# Surrogate-model predictions for materials that may not exist (not calculations)

Calculations on ZrO2(111) [Fm-3m] grown on BAs(111)B [F-43m] with ML-r2SCAN+rVV10 with HSE06 band edges yield a valence offset (film less substrate) of -3.78 eV. Calculations on HfSiO4(100) [I4_1/amd] grown on RuP2(010) [Pnnm] with ML-r2SCAN+rVV10 with HSE06 band edges yield a valence offset (film less substrate) of -3.44 eV.